Machine-learning estimates, not calculations

Task: estimate the surrogate r2SCAN+rVV10 result for L12 ThRh₃(111) deposited on hexagonal Re(0001).
Answer: work of separation W_sep 4.3 J/m^2

Q: What does surrogate r2SCAN+rVV10 give for L12 ThRh₃(100) deposited on matlockite-type PbBrF(001) (remark: this method failed a lab check: work of separation)?
A: The work of separation W_sep is 1.15 J/m^2.

Task: estimate the surrogate r2SCAN+rVV10 result for monoclinic NbAs₂(20-1) deposited on orthorhombic AuSn₄(010).
Answer: work of separation W_sep 1.04 J/m^2

Task: estimate the surrogate r2SCAN+rVV10 result for cubic HoTl(100) deposited on cubic SrTiO₃(100) (remark: this method failed a lab check: work of separation).
Answer: work of separation W_sep 3.4 J/m^2

Task: estimate the surrogate r2SCAN+rVV10 result for tetragonal CuMnAs(100) deposited on bcc Mo(100).
Answer: work of separation W_sep 3.6 J/m^2

Task: estimate the surrogate r2SCAN+rVV10 result for cubic Xe(110) deposited on tetragonal AcOCl(001).
Answer: work of separation W_sep 0.15 J/m^2

Q: What does surrogate r2SCAN+rVV10 give for MAX-phase Ti₂AlN(0001) deposited on B₂₇-TiB(101)?
A: The work of separation W_sep is 4.72 J/m^2.

Q: What does surrogate r2SCAN+rVV10 give for α-MoB(001) deposited on rhombohedral Ga₃PO₇(11-20) (remark: this method failed a lab check: work of separation)?
A: The work of separation W_sep is 2.23 J/m^2.